Machine-learning estimates, not calculations

Within ML-r²SCAN+rVV10, VB2(10-12) covered by TiAl(001) is found to have a work of separation of 5.59 J/m^2.

Within ML-r²SCAN+rVV10, RbI(100) covered by 4H SiC(11-20) is found to have a work of separation of 0.42 J/m^2.

Within ML-r²SCAN+rVV10, Mg2PN3(100) covered by Hf(0001) (remark: this method failed a lab check: work of separation) is found to have a work of separation of 1.98 J/m^2.

Within ML-r²SCAN+rVV10, Pd2Si(0001) covered by Ta2AlC(0001) is found to have a work of separation of 4.32 J/m^2.

Within ML-r²SCAN+rVV10, P2O5(100) covered by YZn(110) (remark: this method failed a lab check: work of separation) is found to have a work of separation of 0.96 J/m^2.

Within ML-r²SCAN+rVV10, SrNb4O6(001) covered by MoN(10-10) is found to have a work of separation of 1.78 J/m^2.

Ia-3 La2O3(110) on Pnma LaScO3(100) was studied in ML-r²SCAN+rVV10, where its work of separation equals 1.63 J/m^2.

InGaSb2(100) [zincblende (110)] covered by VN(100) was studied in ML-r²SCAN+rVV10 (remark: this method failed a lab check: work of separation), where its work of separation equals 0.66 J/m^2.